Surrogate-model predictions (not first-principles results)

According to ML-r2SCAN, Be₆GeO₈ (#121) (temperature: 300) has an isotopically pure average lattice thermal conductivity at room temperature (r2SCAN, BTE) of 76 W/mK. At the ML-r2SCAN level, MgHfIrIn (#216) shows an εs of 34.2. According to ML-r2SCAN, a dilute Nb impurity in tin (#229) has a heat of solution with respect to the pure elemental solute of 1.51 eV. At the ML-HSE06+SOC level, Ge/AlP0.625Sb0.375 on GaAs(001) (remark: this method failed a lab check) shows a valence band offset Ev(Ge) − Ev(AlP₀.₆₂₅Sb₀.₃₇₅) of 0.72 eV. According to ML-r2SCAN, La2MgO4 (Pbcm) has an estimated bandgap energy of 3.52 eV. According to ML-r²SCAN, quasi-harmonic to first order, BaSn₂BrF₅ (#129) has a mean linear thermal expansion coefficient at room temperature from r2SCAN of 29.4 ×10⁻⁶ K⁻¹. At the ML-r2SCAN level, lithium osmate (#148) (remark: without LO-TO splitting) shows a highest phonon wavenumber at q = 0 (without LO–TO splitting) of 723 cm^-1. According to ML-r²SCAN+U, Fr4Tl2Co2H3F9 (P-1) has a formation energy from the elements of -2.06 eV per atom.